Estimates for ideal, clean interfaces

Compound & Theory & Remark & Interfacial work of separation [J m-2] \\
\hline
hexagonal CaIn$_{2}$P$_{2}$(0001) covered by trigonal SrZn$_{2}$P$_{2}$(0001) & estimated r2SCAN+rVV10 & - & 1.3 \\
Pm-3m SrMg(100) on P42/mnm MnO2(100) & estimated r2SCAN+rVV10 & this method failed a lab check: work of separation & 3.4 \\
cubic Xe(110) covered by fcc Ag(100) & estimated r2SCAN+rVV10 & this method failed a lab check: work of separation & 0.2 \\
rhombohedral Th$_{3}$N$_{4}$(0001) covered by orthorhombic ZrTe$_{5}$(010) & estimated r2SCAN+rVV10 & this method failed a lab check: work of separation & 0.5 \\
cubic Tm$_{2}$O$_{3}$(110) covered by hexagonal Ti$_{5}$Si$_{3}$(10$\bar{1}$0) & estimated r2SCAN+rVV10 & this method failed a lab check: work of separation & 3 \\
tetragonal TiAl$_{3}$(112) covered by hexagonal TaB$_{2}$(0001) & estimated r2SCAN+rVV10 & - & 4.4 \\
tetragonal InPS$_{4}$(100) covered by tetragonal GeO$_{2}$(100) & estimated r2SCAN+rVV10 & - & 0.2 \\
cubic ZrO$_{2}$(110) covered by orthorhombic ScAlO$_{3}$(100) & estimated r2SCAN+rVV10 & - & 2.3 \\
cubic ZnS(100) covered by cubic ZrRu(110) & estimated r2SCAN+rVV10 & this method failed a lab check: work of separation & 2.3 \\
Fm-3m TiC(100) on Fm-3m NiSi2(111) & estimated r2SCAN+rVV10 & - & 1.9 \\
bcc Mo(110) covered by tetragonal Hf$_{2}$Ge(101) & estimated r2SCAN+rVV10 & - & 4.3 \\
Pnma NiSi(011) on Fm-3m DyH2(111) & estimated r2SCAN+rVV10 & - & 2.3 \\
Fd-3m YNi2(111) on Fm-3m La(111) & estimated r2SCAN+rVV10 & - & 2.5 \\
rhombohedral SrCN$_{2}$(11$\bar{2}$0) covered by hexagonal WC(11$\bar{2}$0) & estimated r2SCAN+rVV10 & this method failed a lab check: work of separation & 1.6 \\
cubic AgBr(111) covered by CrB-type NiB(110) & estimated r2SCAN+rVV10 & this method failed a lab check: work of separation & 1.3 \\
cubic CaSe(100) covered by WC-type MoP(10$\bar{1}$0) & estimated r2SCAN+rVV10 & this method failed a lab check: work of separation & 0.7 \\